Estimated by a model fitted to DFT

Ta5B6 (111) (Cmmm) on PtSi (011) (Pnma) | surrogate r2SCAN+rVV10 | work of separation W_sep: 3.07 J m⁻²
Tl (0001) bonded to Mg-terminated KMgF3 (001) (cubic perovskite type) | surrogate r2SCAN+rVV10 (remark: this method failed a lab check: a work of adhesion's change between two substrates) | work of separation W_sep: 0.33 J m⁻²
I41/amd MoB(001) on P21/c NdS2(100) | surrogate r2SCAN+rVV10 (remark: this method failed a lab check: work of separation) | work of separation W_sep: 1.46 J m⁻²
AgMg(110) on BeAl2O4(100) (olivine structure) | surrogate r2SCAN+rVV10 (remark: this method failed a lab check: a work of adhesion's change between two substrates) | work of separation W_sep: 1.97 J m⁻²
LaMg3 (110) (Fm-3m) on Ca2GeO4 (010) (Pnma) | surrogate r2SCAN+rVV10 (remark: this method failed a lab check: work of separation) | work of separation W_sep: 1.05 J m⁻²
W (100) (Im-3m) on Zr3AlN (010) (Cmcm) | surrogate r2SCAN+rVV10 | work of separation W_sep: 4.96 J m⁻²
CoSn2 (110) (I4/mcm) on BeO (10-10) (P63mc) | surrogate r2SCAN+rVV10 (remark: this method failed a lab check: work of separation) | work of separation W_sep: 0.76 J m⁻²
ZrSi2 (010) (Cmcm) on RbAlF4 (100) (P4/mbm) | surrogate r2SCAN+rVV10 (remark: this method failed a lab check: work of separation) | work of separation W_sep: 0.83 J m⁻²
HfO2 (001) (P42/nmc) on CaIn2P2 (0001) (P63/mmc) | surrogate r2SCAN+rVV10 | work of separation W_sep: 0.98 J m⁻²
Pm-3m ZrRh3(111) on Pm-3m TmAu(111) | surrogate r2SCAN+rVV10 | work of separation W_sep: 3.3 J m⁻²
C (0001) (P63/mmc) on Ni3Sn4 (100) (C2/m) | surrogate r2SCAN+rVV10 | work of separation W_sep: 0.81 J m⁻²
Ni2Ge (001) (Pnma) on Ba4As2O (001) (I4/mmm) | surrogate r2SCAN+rVV10 (remark: this method failed a lab check: work of separation) | work of separation W_sep: 1.74 J m⁻²